Please note that all values here are machine-learned estimates of the indicated method's results, not actual calculations or measurements. Some random noise has been added.

Question: For the Ga(010)-on-MgF2(100) interface carrying 4.5 atoms of Al per square nanometre (remark: not checked against measurements), what is the work of separation after relaxation in surrogate DFT-r2SCAN? Answer: 0.28 J m⁻².
If you need the relaxed adhesion energy (work per area to split the interface, minimized over which surface keeps the impurity) for SnO2(101) coated with CuAu(101), with 3.7e14 atoms/cm² of N at the boundary (remark: this method failed a lab check: a work of adhesion's change between two substrates), surrogate r2SCAN+rVV10 gives 1.5 J m⁻².
For reference, the surrogate DFT-HSE06 pairing energy (positive means attraction) for neutral defects for a complex of an interstitial zinc atom and a substitutional nitrogen impurity at the oxygen site in rutile (TiO2) is about 2.8 eV.
With the surrogate r2SCAN+rVV10 functional, the relaxed separation work (lower of the values for leaving the impurity on the film or on the substrate) for an interface holding Cr at a dose of 6.2e14 cm^-2 between Cu(001) and rock salt-structured TaN(001) (remark: this method has passed no lab check, and failed one on pairs that react) works out to 3.6 J m⁻².
According to surrogate r2SCAN+rVV10, the film-substrate work of separation (including relaxation, with the impurity remaining on the surface where it is more stable) for MgGa2O4(001) coated with Au(001), with a sheet density of 2.9e14 F atoms per cm² at the boundary (remark: this method failed a lab check: a work of adhesion's change between two substrates) equals 0.99 J m⁻².
The interfacial segregation energy (energy at the preferred interface site, taking the semiconductor interior as zero) that surrogate DFT-r2SCAN assigns to an extra Na atom between lattice sites at the interface between Yb3Ge5 (AlB2 type with ordered vacancies) and Si(111) (remark: an idealized interface) is about 0.0 eV.
Surrogate DFT-HSE06 predicts the pair binding energy for neutral defects (> 0 is attractive) for As on Ge's site next to La on Ge's site in diamond-cubic Ge (Fd-3m) to be about 1.87 eV.
Estimated relaxed separation work (lower of the values for leaving the impurity on the film or on the substrate) for Ir(111) deposited over H at an areal density of 8.7 nm^-2 on PtCoO2(01-12) (remark: not checked against measurements) (surrogate DFT-r2SCAN): 1.2 J m⁻².
For a substitutional Se atom placed at the Pd-on-Ge(100) interface (remark: an idealized interface), we find the surrogate DFT-r2SCAN interfacial dopant segregation energy to be -2.2 eV.
Surrogate DFT-r2SCAN predicts the relaxed separation energy per unit area for an interface holding F at 0.73 monolayer coverage between Al(001) and B-terminated AlB2(0001) (remark: not checked against measurements) to be 1.51 J m⁻².
Turning to Au(001) on TaN-terminated Ta2N(10-11) with 7.8 O atoms per square nanometre between them (remark: not checked against measurements), the surrogate DFT-r2SCAN separation energy per unit area (after relaxation, impurity kept on the side that minimizes the energy) amounts to 0.0 J m⁻².
System: the Ru–Pd complex (Ru_{i}–Pd_{Zn}) in ZnTe (zinc telluride); functional: surrogate DFT-HSE06; binding energy Eb for neutral pair from neutral constituents (isolated defects minus complex): about 1.4 eV.
